Estimates for ideal, clean interfaces

Within surrogate r²SCAN+rVV10, a P6/mmm YbSi2(10-11)/Cmcm YGe3(001) junction is found to have an interfacial work of separation of 1.5 J m⁻².

Fm-3m Cu(111) on P6322 BaAl2O4(10-10) was studied in surrogate r²SCAN+rVV10 (remark: this method failed a lab check: work of separation), where its interfacial work of separation equals 1.2 J m⁻².

Within surrogate r²SCAN+rVV10, Pm-3m ScF3(110) on Pm-3m RbMnF3(100) is found to have an interfacial work of separation of 0.9 J m⁻².

Within surrogate r²SCAN+rVV10, an Im-3m Na(100)/Pm-3m SrZrO3(110) junction (remark: this method failed a lab check: work of separation) is found to have an interfacial work of separation of 0.5 J m⁻².